Estimates, from a fitted model

Columns: ML-estimated band gap [electron-volts]; ML-estimated rigidity modulus [gigapascals]; ML-estimated total thermal conductivity [W/(m K)]; ML-estimated compression modulus [GPa]; ML-estimated nanoindentation hardness [GPa]
Dy1.9La0.1Zr2O7 (Fd-3m) is 4.8 91 1.7 171 12.6
K0.16Tl1.84In2S3Se is 2.2 14.7 0.66 29.0 1.02
MnNiTm2O6 is 1.7 83 2.7 189 11.9
Re2Nb2Mg3O12 is 1.6 77 2.9 158 9.8
Na2SrSn0.9Si0.1S4 is 3.2 15.9 1.2 30.7 1.79
Cd0.98In0.02O is 2.6 47.2 6.4 146 3.75
BaLiB5O9 is 5.6 29.2 2.4 43.1 6.4
AgTa2K3Se12 is 1.5 9.0 0.70 19.2 1.32
EuB0.04Lu1.96O4 is 3.0 66 2.7 133 9.0
Nd2Cs3As3O12 is 5.0 28.0 1.7 54 3.38
Li0.08Rb1.92ZnO2 is 3.6 15.6 1.3 42.8 2.09
LiZn2InTe4 is 1.9 16.4 3.0 36.7 1.55
DyFe2Bi0.5La0.5O6 is 1.9 71 2.5 168 8.2
Nb2PbC2S9 is 1.8 13.0 1.4 23.7 1.83
YBi2O4F (P4/mmm) is 2.6 42.6 1.7 90 4.09
Bi2Te2.25O0.75 (R-3m) is 0.30 19.6 0.80 42.9 1.03
Li0.85K0.15F is 12.1 35.5 4.8 56 0.95
Ag3NaGd2Te5 is 1.1 17.6 0.58 40.0 1.21
SnBa6Ge2Se11 is 2.0 16.3 0.58 31.2 2.06
BaCe2ZnSe0.4S4.6 is 2.4 31.0 0.9 62 3.07
Sn0.8In0.2S is 1.3 19.9 0.8 35.8 0.96
PrNa2Br5O15 is 5.0 16.0 1.1 28.9 2.28
AlLiSe4Sn is 2.4 15.5 1.8 27.8 2.31
ZnGd2SrO5 is 4.7 66 1.8 128 7.5